LaSc₃Ti₄Si₈ [R-3m] by ML-DFT (r2SCAN) -> intraband plasma frequency 2.52 eV
Nd2Ti2Cr2GeO8 [I4/mmm] by ML-DFT (r2SCAN) -> shear modulus G 70 GPa
Ba2PdPtIn4 [Amm2] by ML-hybrid DFT (HSE06) -> estimated band gap 0.00 eV
two-layer TaRuSe₄ by ML-r2SCAN+rVV10 (remark: this method failed a lab check) -> work of separation 0.360 J/m^2
TiFe₂Ga/AlN (0001) interface by ML-r2SCAN with HSE06 band edges (remark: this method failed a lab check) -> E_c − E_F at the interface 2.57 eV
Th₃Nb₆Ni₃GeO₂₆ [P2₁/m] by ML-DFT (r2SCAN) -> estimated band gap 2.32 eV
NaGdMgMoO6 [P21] by ML-hybrid DFT (HSE06) -> clamped-ion dielectric permittivity ε(∞) 4.13
Ga₂GeAg (100) surface [Pmc2₁] by ML-RPBE -> *OOH adsorption energy ΔE from RPBE 3.48 eV
Cr (110)/Li₂O (111) interface by ML-r2SCAN+rVV10 with HSE06 band edges -> E_c − E_F at the interface 4.99 eV
Ba₂SnS₄ (100) surface [Pnma], from the bulk band edges by ML-r2SCAN+rVV10 -> ionization energy 5.40 eV
ErPt₃/SiGe (110) interface by ML-DFT (r2SCAN) -> interface energy -0.16 J/m^2
LaNbN2 [R-3m] by ML-DFT (r2SCAN) -> intraband plasma frequency 5.27 eV
KBiS₂ (11-20) surface [R3m] by ML-DFT (r2SCAN) -> ionization energy 4.69 eV
ZnAl₂O₄ [Fd-3m], substitutional F on the O site by an ML model of the study of a defect (r2SCAN, against HSE06's band edges) (remark: further charges may be stable) -> defect formation enthalpy at mid-gap E_F under the growth conditions most favourable to the defect 0.20 eV
Pa₄Be₃Al₉Ga₃NiC₁₆ [P-1] by ML-DFT (r2SCAN) -> enthalpy of formation -0.23 eV atom⁻¹
olivine-type CaMgGeO₄ by ML-DFT (r2SCAN) -> α_V/3 at 300 K 9.3 ppm/K